Crystal & Space group & Method & Work function [eV] \\
\hline
La$_4$PdSe$_2$S(100) surface & No. 10 & ML-r2SCAN+rVV10 & 3.39 \\
TmNiSn$_4$(100) surface & No. 63 & ML-r2SCAN & 4.23 \\
MnCuGa(10$\bar{1}$2) surface & No. 194 & ML-r2SCAN & 4.41 \\
La$_4$Rh$_3$Ag$_5$(11$\bar{2}$2) surface & No. 194 & ML-r2SCAN & 3.17 \\